Neural-network predictions for known or invented materials (not simulated directly):

[ML-DFT-r2SCAN] YGa6 on 3C-SiC(110): interfacial energy σ = 1.67 J m⁻²
[ML-DFT-r2SCAN] LiCu6Co3 (No. 11): predicted band gap = 0.00 eV
[ML-DFT-HSE06] Ba4ZrSe6 (No. 167), (10-10) surface plane, from the bulk band edges: valence band maximum below the vacuum level = 3.68 eV
[ML-r²SCAN+rVV10] PbTiO4 (No. 88): effective mass (holes) = 2.90 m₀
[ML-r²SCAN+rVV10] KCd2Cl5 (Cmcm): electron effective mass m* = 0.43 m₀
[ML-r²SCAN+rVV10] P-Si-Ca-O-N glass (cation ratio P:Si:Ca = 56:36:8, N/(N+O) = 0.41) (remark: a learned potential made the glass): formation energy per atom (E_form) = -1.88 eV atom⁻¹
[ML-DFT-r2SCAN] Ge–As–Te glass (34 at.% Ge, 42 at.% As and 24 at.% Te) (remark: a learned potential made the glass): static dielectric constant = 22.9
[ML-r²SCAN+rVV10] CuAlAs2S6 (No. 163), (11-20) surface plane: surface formation energy = 0.45 J m⁻²
[ML-r²SCAN+rVV10] YInSe2 (No. 46): incompressibility = 42.9 GPa
[ML-DFT-r2SCAN] KNaTc2O6 (No. 225), (111) surface plane: surface formation energy = 1.00 J m⁻²
[ML-r²SCAN+rVV10 with HSE06 band edges] Cd3MgTe4 (No. 121), Cd vacancy (V_Cd) (remark: further charges may be stable): transition level ε(−1/0) measured from the VBM = 0.58 eV
[ML-r²SCAN with HSE06 band edges] KPb2F5 (No. 14), Cu in an interstitial position (Cu_i) (remark: further charges may be stable): transition level ε(0/+1) measured from the VBM = 3.86 eV
[ML-r²SCAN+rVV10] Al0.42In0.29Zn0.29Ox glass (remark: a learned potential made the glass): formation energy per atom (E_form) = -2.34 eV atom⁻¹
[ML-DFT-HSE06] Sr2MgSe3 (No. 36), (110) surface plane, from the bulk band edges: valence band maximum below the vacuum level = 5.55 eV
[ML-r²SCAN+U] NaNi2IrO6 (R3): incompressibility = 135 GPa
[ML-r²SCAN+rVV10] C14H10ClNO2 (No. 9): electron effective mass m* = 7.1 m₀
[ML-r²SCAN+rVV10] ZrTe bilayer (remark: this method failed a lab check): work of adhesion = 0.493 J m⁻²
[ML-r²SCAN+rVV10] Cmce Ga(111) on P-1 Mg2V2O7(001) (remark: this method failed a lab check): interfacial work of separation = 0.62 J m⁻²
[an ML model of a learned potential] Si-Sc-Sr-Ti-O-N glass (cation ratio Si:Sc:Sr:Ti = 51:26:19:4, N/(N+O) = 0.14): density = 3.26 g/cm3
[ML-DFT-HSE06] Sr4NiGa3O12 (Im-3m): predicted band gap = 0.00 eV
[ML-r²SCAN+rVV10] C12H10BiBr3O2 (No. 2): electron effective mass m* = 3.7 m₀
[an ML model of the study of a defect (r²SCAN+rVV10, against HSE06's band edges)] Zn4Te3Se (Pmm2), Li on Zn's site (remark: further charges may be stable): E_f(defect) at EF = (EV + EC)/2 for the most favorable chemical potentials = -0.15 eV
[ML-DFT-r2SCAN] TiW7 (No. 229): αV/3 at 300 K = 4.6 ×10⁻⁶ K⁻¹
[ML-DFT-r2SCAN] Y12Co7CuTe2 (No. 71): incompressibility = 63 GPa